Rough figures, taken from calculations and perturbed at random

Compound; Symmetry; System; Theory; Remark; Result
In2O3; Ia-3; As migration by the interstitial mechanism, bixbyite, charge +3; approximate DFT (r2SCAN); -; E_mig for 3D diffusion 1.66 eV
garnet Al5O12Y3; Ia-3d, cubic; interstitial Si (Si_{i}) diffusion, q=+4; approximate DFT (r2SCAN); -; E_mig for 3D diffusion 1.95 eV
rutile GeO2; P42/mnm, tetragonal; interstitial He (He_{i}) diffusion, q=0; approximate hybrid DFT (HSE06); -; migration barrier Em in the [0 0 1] direction 0.21 eV
SiC; F-43m; Al migration by the vacancy mechanism, 3C, on Si's site, paired with a vacancy of Si, charge -1; approximate DFT (r2SCAN); "The program warned of excitonic_instability at the lowest form or on the highest hop, so an electronic state may not be the lowest; At the highest saddle the closed shell isn't the lowest electronic state; If the spin changes on the way, to 2 unpaired electrons, the barrier in r2SCAN could be as low as 4.79 eV; If the spin changes on the way, to 2 unpaired electrons, the barrier in HSE06 could be as low as 5.42 eV"; E_mig for 3D diffusion 5.14 eV
wurtzite AlN; P63mc, hexagonal; interstitial Ge (Ge_{i}) diffusion, q=+4; approximate DFT (r2SCAN); In r2SCAN a form with the displaced host atom further from the guest, or the host further rearranged, lies up to 0.5 eV below the lowest compact form; migration barrier within the (0 0 1) plane 2.45 eV
AlAs; F-43m; Ca migration by the vacancy mechanism, zinc-blende, on Al's site, paired with a vacancy of Al, charge -4; approximate hybrid DFT (HSE06); "The guest and the vacancy have formal charges of one sign, so they may repel, and be kept together only by the definition; In r2SCAN a form with the empty site further from the guest, or the host further rearranged, lies up to 0.1 eV below the lowest compact form; The r2SCAN search in 216 sites also met a path whose top is at only about 1.5 eV"; E_mig for 3D diffusion 2.24 eV
bulk 2H-MoS2; P63/mmc, hexagonal; interstitial Cu (Cu_{i}) diffusion, q=+1; approximate hybrid DFT (HSE06); -; migration barrier within the (0 0 1) plane 0.43 eV
hexagonal BN; P63/mmc, hexagonal; interstitial Cu (Cu_{i}) diffusion, q=0, unpaired electrons: 1; approximate DFT (r2SCAN); -; migration barrier within the (0 0 1) plane 0.36 eV